Machine-learning estimates, not calculations

| Crystal | Functional | Remark | Result |
|---|---|---|---|
| hexagonal Tm(101̄0) on top of monoclinic Pd₅B₂(201) | ML-predicted r2SCAN+rVV10 | - | interface separation energy 3.81 J m-2 |
| tetragonal FePd(101) on top of α-W(110) | ML-predicted r2SCAN+rVV10 | - | interface separation energy 4.62 J m-2 |
| hexagonal TiSe(101̄0) on top of hexagonal Co(0001) | ML-predicted r2SCAN+rVV10 | - | interface separation energy 2.62 J m-2 |
| cubic Li₂AgSb(110) on top of cubic Li₂Se(110) | ML-predicted r2SCAN+rVV10 | - | interface separation energy 0.5 J m-2 |
| hexagonal NbSe₂(0001) on top of cubic Li₂Te(111) | ML-predicted r2SCAN+rVV10 | this method failed a lab check: work of separation | interface separation energy 0.44 J m-2 |
| P21/c Pd7Se2(100) on P63/mmc Ta2GaC(0001) | ML-predicted r2SCAN+rVV10 | - | interface separation energy 4.35 J m-2 |
| tetragonal Ba₂ZnN₂(001) on top of tetragonal AgAlS₂(101) | ML-predicted r2SCAN+rVV10 | - | interface separation energy 1.02 J m-2 |
| Pm-3m TbZn(111) on Im-3m Nb(110) | ML-predicted r2SCAN+rVV10 | - | interface separation energy 3 J m-2 |
| tetragonal MoO₂(100) on top of cubic RbI(110) | ML-predicted r2SCAN+rVV10 | this method failed a lab check: work of separation | interface separation energy 0.29 J m-2 |
| orthorhombic Cr₃C₂(100) on top of tetragonal BaMoO₄(001) | ML-predicted r2SCAN+rVV10 | this method failed a lab check: work of separation | interface separation energy 1.84 J m-2 |
| cubic LaPb₃(110) on top of orthorhombic BaZnF₄(010) | ML-predicted r2SCAN+rVV10 | this method failed a lab check: work of separation | interface separation energy 0.62 J m-2 |
| orthorhombic SrSn(111) on top of hexagonal NiSb(101̄1) | ML-predicted r2SCAN+rVV10 | - | interface separation energy 1.85 J m-2 |
| body-centered cubic Na(110) on top of TaN(101̄0) [P6̄2m] | ML-predicted r2SCAN+rVV10 | - | interface separation energy 1.78 J m-2 |
| R-3m KDyS2(10-14) on I-42d MgGeAs2(001) | ML-predicted r2SCAN+rVV10 | - | interface separation energy 0.79 J m-2 |
| C2/m Ni3Sn4(100) on Fddd BaAu2P4(001) | ML-predicted r2SCAN+rVV10 | this method failed a lab check: work of separation | interface separation energy 2.21 J m-2 |
| R-3m HgIn(01-12) on P42/mnm RuO2(100) | ML-predicted r2SCAN+rVV10 | - | interface separation energy 1.41 J m-2 |
| Fm-3m InTe(110) on Pm-3m FeNi3(110) | ML-predicted r2SCAN+rVV10 | - | interface separation energy 2.48 J m-2 |
| I-4 Zr3Te(100) on Pm-3m LaMg(100) | ML-predicted r2SCAN+rVV10 | - | interface separation energy 2.25 J m-2 |
| Sr(111) on TiB(210) (FeB structure) | ML-predicted r2SCAN+rVV10 | this method has passed no lab check, and failed one on pairs that react | work of interfacial separation per unit area 1.79 J m-2 |
| Fm-3m LaTe(100) on P4/nmm BiOBr(001) | ML-predicted r2SCAN+rVV10 | this method failed a lab check: work of separation | interface separation energy 0.46 J m-2 |
| P4/mmm NbIr(100) on Cmcm BaCu4S3(010) | ML-predicted r2SCAN+rVV10 | this method failed a lab check: work of separation | interface separation energy 2.24 J m-2 |
| tetragonal Cr₅B₃(001) on top of CsCl-type YAg(100) | ML-predicted r2SCAN+rVV10 | - | interface separation energy 3.59 J m-2 |
| tetragonal CoSn₂(110) on top of half-Heusler YPtSb(110) | ML-predicted r2SCAN+rVV10 | this method failed a lab check: work of separation | interface separation energy 1.74 J m-2 |
| orthorhombic TaNi₃(010) on top of rutile-type RuO₂(101) | ML-predicted r2SCAN+rVV10 | - | interface separation energy 4.09 J m-2 |
| P6222 NbGe2(0001) on F-43m InAs(110) | ML-predicted r2SCAN+rVV10 | this method failed a lab check: work of separation | interface separation energy 1.32 J m-2 |
| L21 Co₂MnSn(100) on top of rhombohedral RbNdS₂(0001) | ML-predicted r2SCAN+rVV10 | this method failed a lab check: work of separation | interface separation energy 0.5 J m-2 |
| bcc Cs(111) on top of hexagonal MoC(101̄0) | ML-predicted r2SCAN+rVV10 | - | interface separation energy 0.99 J m-2 |
| hexagonal LiPd(101̄1) on top of hexagonal WSe₂(0001) | ML-predicted r2SCAN+rVV10 | this method failed a lab check: work of separation | interface separation energy 0.96 J m-2 |
| hexagonal Cd(0001) on top of cubic GaN(110) | ML-predicted r2SCAN+rVV10 | this method failed a lab check: work of separation | interface separation energy 1.11 J m-2 |
| orthorhombic Pt₃Ge₂(001) on top of tetragonal TiAl(001) | ML-predicted r2SCAN+rVV10 | - | interface separation energy 4.4 J m-2 |
| tetragonal RuIn₃(101) on top of tetragonal BaTe₂(112) | ML-predicted r2SCAN+rVV10 | - | interface separation energy 1.31 J m-2 |
| cubic V₃Sb(111) on top of cubic Si(111) | ML-predicted r2SCAN+rVV10 | this method failed a lab check: work of separation | interface separation energy 4.1 J m-2 |